ML-r2SCAN meta-GGA gives the (011) surface of TaCo2Ga in P21/c a work function of 4.6 eV.

ML-r2SCAN+rVV10 predicts that P-43m Cu3TaSe4(100) on C2/m Ni3Sn4(001) (remark: this method failed a lab check) has a work of separation (WoS) of 0.9 J/m².